Machine-learning estimates, not calculations

We ran surrogate HSE06 on B on Sr's site next to Ga on Ti's site in tetragonal SrTiO3 (remark: shallow levels aren't counted) and found that its charge transition level (0/-2) below the conduction band minimum is 0.18 eV. We ran ML-predicted HSE06 on interstitial Zr atoms with charge 0 in BAs in F-43m (zinc-blende) and found that its migration energy is 2.62 eV. When F atom at an interstitial site, q = +1 in GaP (zinc-blende) is calculated with estimated r2SCAN, the activation energy for migration is 1.53 eV. We ran estimated HSE06 on O on Si's site next to Si on O's site in Si2N2O in Cmc21 (remark: shallow levels aren't counted) and found that its transition level above valence band (+2/+1) is 1.18 eV. We ran surrogate HSE06 on a complex of Cd substituting for Ga and a N interstitial in wurtzite GaN and found that its association energy for Cd_Ga(-1) + N_i(0) → Cd_Ga–N_i(-1) is 0.18 eV. We ran ML-estimated r2SCAN on vacancy-assisted Bi on C sites (with V_C) in charge state +1 in SiC in F-43m (3C) and found that its activation energy for migration is 6.83 eV. We ran estimated HSE06 on the Cr_i-Li_i pair in diamond-cubic Ge in Fd-3m (remark: shallow levels aren't counted) and found that its +2/+1 thermodynamic level below the CBM is 0.42 eV. When a Ga_O substitution next to a scandium atom occupying a silicon site in zircon-type ZrSiO4 is calculated with ML-estimated HSE06 (remark: shallow levels aren't counted), the transition level above valence band (0/-1) is 3.84 eV. We ran estimated HSE06 on the Mg_Mo-W_Mo complex in bulk 2H-MoS2 and found that its binding energy (positive if they attract) (Fermi level at the conduction band's bottom) is -0.06 eV. We ran surrogate HSE06 on S replacing a P atom paired with interstitial Na in zinc-blende InP and found that its association energy for S_P(+1) + Na_i(+1) → S_P–Na_i(+2) is -0.42 eV. We ran ML-HSE06 on a complex of a single Ag atom replacing Zn and In occupying one Zn site at nearest-neighbour separation in zinc-blende ZnS and found that its binding energy (attraction positive) for Ag_Zn(0) + In_Zn(+1) → Ag_Zn–In_Zn(+1) is 0.14 eV. We ran ML-r2SCAN on mobile interstitial Ru [+3] in BN in F-43m (zinc-blende) and found that its rate-limiting migration barrier is 2.6 eV. When Ca on La's site next to Cu on Al's site in rhombohedral LaAlO3 is calculated with ML-HSE06, the fixed-charge binding energy for Ca_La(0) + Cu_Al(+1) → Ca_La–Cu_Al(+1) is 0.42 eV. When the nearest-neighbour configuration of the Hf vacancy and O on the Hf sublattice in HfZrO4 in Pc (an ordered alloy) is calculated with estimated HSE06, the complex binding energy for total charge -2 is 1.35 eV. We ran ML-estimated HSE06 on one F atom in an interstitial position immediately neighbouring Ag at a site normally held by Si in diamond cubic Si in Fd-3m and found that its pair binding energy (Ag_Si(0) + F_i(+1) → Ag_Si–F_i(+1)) is 0.76 eV. We ran ML-predicted HSE06 on the Ag_In-Zr_In pair in bixbyite In2O3 in Ia-3 and found that its charge-conserving binding energy for Ag_In(0) + Zr_In(+1) → Ag_In–Zr_In(+1) is 0.22 eV.